CaSr₂SiGe₂ (Ibam) was studied in ML-r²SCAN, where its intraband plasma frequency equals 1.67 eV.